Estimates for ideal, clean interfaces

At the estimated r2SCAN+rVV10 level, the hexagonal VP (101̄0)/cubic Au (110) interface shows an interface separation energy of 2.13 J/m2.
At the estimated r2SCAN+rVV10 level, the HfGeO₄ (001) (scheelite structure)/Cr (110) interface (remark: this method failed a lab check: a work of adhesion's change between two substrates) shows a work of interfacial separation per unit area of 2.53 J/m2.
At the estimated r2SCAN+rVV10 level, the cubic YNi₂ (110)/orthorhombic BeSiN₂ (010) interface (remark: this method failed a lab check: work of separation) shows an interface separation energy of 2.74 J/m2.
According to estimated r2SCAN+rVV10, the cubic FeRh (100)/hexagonal Hf (101̄1) interface has an interface separation energy of 4.33 J/m2.
According to estimated r2SCAN+rVV10, Pnma Nb2C(100) on Fm-3m Ir(100) has an interface separation energy of 4.83 J/m2.
According to estimated r2SCAN+rVV10, the trigonal Ni₂In₃ (0001)/orthorhombic ZrSi (001) interface has an interface separation energy of 1.99 J/m2.
At the estimated r2SCAN+rVV10 level, P63/mmc Hf(0001) on P6/mmm YCu5(11-21) shows an interface separation energy of 3.54 J/m2.
At the estimated r2SCAN+rVV10 level, the hexagonal Ti₂AlC (0001)/tetragonal AgInTe₂ (001) interface (remark: this method failed a lab check: work of separation) shows an interface separation energy of 2.99 J/m2.
According to estimated r2SCAN+rVV10, P-62m TaN(10-10) on P42/ncm AuBr(001) (remark: this method failed a lab check: work of separation) has an interface separation energy of 1.39 J/m2.
At the estimated r2SCAN+rVV10 level, the rhombohedral Ti₈C₅ (011̄5)/cubic Nb (100) interface shows an interface separation energy of 3.53 J/m2.
At the estimated r2SCAN+rVV10 level, the cubic ScPt₃ (111)/monoclinic MoO₂ (101̄) interface shows an interface separation energy of 2.26 J/m2.
At the estimated r2SCAN+rVV10 level, Pm-3m AuZn(100) on C2/c LaNbO4(110) (remark: this method failed a lab check: work of separation) shows an interface separation energy of 1.02 J/m2.
At the estimated r2SCAN+rVV10 level, the cubic K₂SnCl₆ (100)/cubic MgTe₂ (100) interface shows an interface separation energy of 0.3 J/m2.
At the estimated r2SCAN+rVV10 level, the hexagonal Ta₂AlC (0001)/cubic VH₂ (110) interface shows an interface separation energy of 4.09 J/m2.
According to estimated r2SCAN+rVV10, the monoclinic NbSe₃ (101̄)/hexagonal Pt₂Si₃ (0001) interface has an interface separation energy of 0.82 J/m2.
At the estimated r2SCAN+rVV10 level, the cubic InTe (111)/cubic KF (100) interface (remark: this method failed a lab check: work of separation) shows an interface separation energy of 0.22 J/m2.
According to estimated r2SCAN+rVV10, the tetragonal Sr₂ZnN₂ (001)/tetragonal CuAlSe₂ (110) interface has an interface separation energy of 0.93 J/m2.
At the estimated r2SCAN+rVV10 level, the cubic HoTl (110)/orthorhombic WTe₂ (001) interface shows an interface separation energy of 0.94 J/m2.
At the estimated r2SCAN+rVV10 level, the cubic LaZn (110)/tetragonal ZrO₂ (001) interface (remark: this method failed a lab check: work of separation) shows an interface separation energy of 1.63 J/m2.
According to estimated r2SCAN+rVV10, Fm-3m TaN(100) on I4/mmm HfH2(101) has an interface separation energy of 1.82 J/m2.
According to estimated r2SCAN+rVV10, the cubic YSe (100)/tetragonal MgSb₂O₆ (100) interface (remark: this method failed a lab check: work of separation) has an interface separation energy of 2.93 J/m2.
According to estimated r2SCAN+rVV10, I-4 InPS4(100) on C2/c CaAl4O7(100) has an interface separation energy of 0.43 J/m2.
According to estimated r2SCAN+rVV10, R-3m Bi(0001) on R-3m Sr2NI(0001) (remark: this method failed a lab check: work of separation) has an interface separation energy of 0.2 J/m2.
According to estimated r2SCAN+rVV10, the orthorhombic Pt₃Ge₂ (001)/tetragonal Ba₂PbO₄ (112) interface (remark: this method failed a lab check: work of separation) has an interface separation energy of 1.29 J/m2.